## Sn2AgZnF8 (space group P-1)
ML-r2SCAN shifted to the HSE06 gap results
estimated optical absorption onset relative to Eg: 0.145 eV

## Si12H7BrCl2O3S (space group P-1)
ML-r2SCAN with spin–orbit coupling results
valence-band spin-splitting energy: 0.00 meV